Rough figures, taken from calculations and perturbed at random

Calculations on a defect pair of C on the O site and F on the O site in β-Ga2O3 with approximate HSE06 (remark: the host may rearrange around C_O–F_O(+3); the host may rearrange around C_O(+2)) yield a binding energy Eb (C_O^•• + F_O^• → (C_O-F_O)^•••, positive means attraction) of -0.51 eV.
Calculations on Ge on Al's site next to interstitial H in alpha-Al2O3 (space group R-3c) with approximate HSE06 yield a (0/+2) defect level above the top of the valence band of 4.53 eV.